Surrogate-model predictions

Within ML-HSE06, Mo_Hf-Lu_Hf in monoclinic hafnium(IV) oxide (space group P21/c) (remark: shallow levels aren't counted) is found to have a transition level below conduction band (-1/-2) of 0.86 eV.
Within surrogate HSE06, Mg_Ga-C_As in cubic gallium monoarsenide is found to have a binding energy (positive if they attract) (C_As(-1) + Mg_Ga(-1) → C_As–Mg_Ga(-2)) of -0.15 eV.
Mo_In-Mg_In in zinc-blende indium monophosphide was studied in surrogate HSE06 (remark: shallow levels aren't counted), where its transition level above valence band (+1/0) equals 0.75 eV.
In on Zr's site next to Si on Zr's site in monoclinic ZrO2 (space group P21/c) was studied in ML-predicted HSE06 (remark: shallow levels aren't counted), where its transition level above valence band (0/-1) equals 0.98 eV.
Within estimated HSE06, Zr_Ga-Hf_Ga in wurtzite gallium mononitride (space group P63mc) is found to have a binding energy (positive if they attract) (Hf_Ga(+1) + Zr_Ga(+1) → Hf_Ga–Zr_Ga(+2)) of -0.38 eV.
Si on Cd's site next to Si on Te's site in zinc-blende CdTe (space group F-43m) was studied in ML-HSE06, where its binding energy (positive if they attract) (Si_Cd(+2) + Si_Te(0) → Si_Cd–Si_Te(+2)) equals 0.73 eV.
Within surrogate r²SCAN, migration of the O_Si–V_Si pair in 3C-carborundum (-2 charge state) is found to have a migration barrier of 5.69 eV.
Within ML-estimated HSE06, Zr_Si-Al_Si in sinoite (disilicon dinitride oxide) is found to have a binding energy (positive if they attract) (Al_Si(-1) + Zr_Si(0) → Al_Si–Zr_Si(-1)) of 0.05 eV.
Within ML-predicted HSE06, La on Sr's site next to interstitial vanadium (V, which isn't a vacancy) in tetragonal SrTiO3 (space group I4/mcm) is found to have a binding energy (positive if they attract) (La_Sr(+1) + vanadium_i(0) → La_Sr–vanadium_i(+1)) of 0.01 eV.
Al on Hf's site next to P on Zr's site in HfZrO4 (space group Pc) (an ordered alloy) was studied in surrogate HSE06, where its binding energy (positive if they attract) (Al_Hf(0) + P_Zr(+2) → Al_Hf–P_Zr(+2)) equals 0.58 eV.
Within ML-estimated r²SCAN, migration of the Cu_N–V_N pair in WC-type tantalum(III) nitride is found to have a migration barrier of 4.59 eV.
Fe_Ga-As_O in monoclinic gallium sesquioxide was studied in estimated HSE06, where its binding energy (positive if they attract) (between neutral defects) equals 0.4 eV.
Within ML-estimated r²SCAN, Se migration by the vacancy mechanism in InGaAs2 (space group P-4m2) (ordered zinc-blende, on As's site, paired with a vacancy of As, charge -2) is found to have a migration barrier of 2.76 eV.
Within estimated r²SCAN, migration of the P_Mg–V_Mg pair in rock-salt magnesium monoxide (+1 charge state) is found to have a migration barrier of 3.06 eV.
Sn_Ga-B_Ga in zinc-blende gallium monophosphide (space group F-43m) was studied in ML-predicted HSE06, where its binding energy (positive if they attract) (Fermi level at mid-gap) equals 0.06 eV.
Within ML-estimated HSE06, Na_i-Re_Si in α-quartz silicon(IV) oxide (remark: shallow levels aren't counted) is found to have a transition level below conduction band (+3/+2) of 6.48 eV.
Pt migration by the interstitial mechanism in Al2O3 (space group R-3c) (corundum, charge +1) was studied in surrogate HSE06, where its migration barrier equals 1.86 eV.
Within ML-estimated r²SCAN, Na migration by the vacancy mechanism in Ir (space group Fm-3m) (fcc, on Ir's site, paired with a vacancy of Ir) is found to have a migration barrier of 2.46 eV.
Se migration by the interstitial mechanism in TiO2 (space group P42/mnm) (rutile, charge -2) was studied in surrogate HSE06, where its migration barrier equals 1.43 eV.
Within ML-predicted HSE06, Fe on Al's site next to I on N's site in wurtzite AlN (space group P63mc) is found to have a binding energy (positive if they attract) (Fermi level at the conduction band's bottom) of 1.04 eV.
Within estimated r²SCAN, As migration by the interstitial mechanism in HfSiO4 (space group I41/amd) (zircon-type, charge +1) is found to have a migration barrier of 0.79 eV.
Within estimated HSE06, interstitial Ta diffusion in wurtzite beryllium monoxide (+1 charge state) is found to have a migration barrier of 1.55 eV.
Within ML-predicted HSE06, Ga_In-Fe_In in bixbyite diindium trioxide (space group Ia-3) is found to have a binding energy (positive if they attract) (Fe_In(0) + Ga_In(0) → Fe_In–Ga_In(0)) of -0.02 eV.
Within ML-predicted HSE06, interstitial Ta diffusion in ordered crystalline indium gallium zinc oxide (+2 charge state) is found to have a migration barrier of 1.1 eV.
Within estimated HSE06, Zr_W-Ti_W in 2H-tungsten(IV) selenide (space group P63/mmc) is found to have a binding energy (positive if they attract) (between neutral defects) of 0.18 eV.
Hf on B's site next to Si on B's site in h-BN (space group P63/mmc) was studied in surrogate HSE06, where its binding energy (positive if they attract) (Hf_B(+1) + Si_B(0) → Hf_B–Si_B(+1)) equals 0.6 eV.
N_i-In_Ge in alpha-quartz germanium(IV) oxide was studied in ML-HSE06 (remark: shallow levels aren't counted), where its transition level above valence band (-1/-2) equals 4.53 eV.
Te migration by the interstitial mechanism in Sc2O3 (space group Ia-3) (bixbyite, charge -2) was studied in estimated r²SCAN, where its migration barrier equals 1.72 eV.
Ta migration by the interstitial mechanism in Ge (space group Fd-3m) (diamond-cubic, charge +3) was studied in estimated HSE06, where its migration barrier equals 1.59 eV.
I_S-Cl_S in molybdenite (moly disulfide) (space group P63/mmc) was studied in estimated HSE06, where its binding energy (positive if they attract) (between neutral defects) equals 0.1 eV.
Migration of the K_C–V_C pair in diamond-cubic carbon (-2 charge state) was studied in ML-estimated r²SCAN, where its migration barrier equals 8.04 eV.
Within ML-estimated r²SCAN, interstitial P diffusion in zinc-blende ZnSe (neutral) is found to have a migration barrier of 0.69 eV.